Surrogate-model predictions

Formula & Symmetry & System & Theory & Migration barrier [eV] \\
\hline
3C-silicon carbide & - & Zr$_\text{i}$ migration, +1 charge state & surrogate r²SCAN & 1.86 \\
rhombohedral lithium tantalate & - & Ni$_\text{i}$ migration, +3 charge state & ML-estimated HSE & 2.14 \\
fluorite-type calcium fluoride & - & Sc$_\text{i}$ migration, +3 charge state & surrogate HSE & 2.43 \\
BeO & P63mc & As migration by the vacancy mechanism, wurtzite, on O's site, paired with a vacancy of O, charge +1 & ML-predicted HSE & 3.31 \\
bixbyite indium oxide & - & Br$_\text{i}$ migration, +3 charge state & ML-estimated HSE & 1.55 \\
ordered crystalline IGZO & - & Pt$_\text{i}$ migration, +4 charge state & ML-estimated r²SCAN & 2.2 \\
tetragonal tin monoxide & - & As$_\text{i}$ migration, +5 charge state & ML-r²SCAN & 1.28 \\
fluorite-type cobalt disilicide & - & diffusion of the Al$_\text{Si}$-V$_\text{Si}$ complex & estimated r²SCAN & 1.96 \\
α-quartz silica & - & interstitial vanadium diffusion, +1 charge state & surrogate r²SCAN & 0.71 \\
orthorhombic disilicon dinitride oxide & - & Cd$_\text{i}$ migration, +1 charge state & surrogate r²SCAN & 0.59 \\
tetragonal strontium titanate & - & Re$_\text{i}$ migration, +2 charge state & estimated r²SCAN & 2.17 \\
aluminum nitride & - & diffusion of the I$_\text{N}$-V$_\text{N}$ complex, +1 charge state & estimated HSE & 5.08 \\